Machine-learning estimates, not calculations

Q: What does ML-predicted r²SCAN+rVV10 give for a tetragonal cobalt distannide (110)/cubic strontium titanate (100) stack (remark: this method failed a lab check: work of separation)?
A: The separation work is 0.8 J/m2.